Estimates for ideal, clean interfaces

Pm-3m Sr3SnO(110) on I4/mmm NbGa3(101)
functional: ML-estimated r2SCAN+rVV10
work of separation: 1.52 J/m²

P213 CoSi(100) on Pn-3m Cu2O(110)
functional: ML-estimated r2SCAN+rVV10
remark: this method failed a lab check: work of separation
work of separation: 2.1 J/m²

Na(110) [Im-3m]/Zr2Ni(110) [I4/mcm] junction
functional: ML-estimated r2SCAN+rVV10
work of separation: 1.22 J/m²

Pnma IrGe(011) on Cmcm CrB(010)
functional: ML-estimated r2SCAN+rVV10
work of separation: 3.58 J/m²

I41/amd Mo2N(100) on Cmcm NiB(110)
functional: ML-estimated r2SCAN+rVV10
work of separation: 3.38 J/m²

FePt(101) [P4/mmm]/MgS(100) [Fm-3m] junction
functional: ML-estimated r2SCAN+rVV10
remark: this method failed a lab check: work of separation
work of separation: 0.94 J/m²

Pnnm CuSe2(010) on R-3c LaCuO3(01-12)
functional: ML-estimated r2SCAN+rVV10
work of separation: 0.98 J/m²

TaSi2(0001) [P6422]/LaMg(110) [Pm-3m] junction
functional: ML-estimated r2SCAN+rVV10
work of separation: 2.78 J/m²